These calculated values have been blurred a little, so none is exact

cubic BN, As interstitial in the +5 charge state; approximate r2SCAN (remark: In r2SCAN a form with the displaced host atom further from the guest, or the host further rearranged, lies up to 1.0 eV below the lowest compact form); migration barrier (in all three dimensions): 7.2 eV